Machine-learning estimates, not calculations

bixbyite In2O3, Mo interstitial in the +2 charge state; ML-estimated HSE06; migration barrier 1.67 eV
SnO (space group P4/nmm), +1 state of the Pt interstitial, tetragonal; estimated HSE06; migration enthalpy 0.78 eV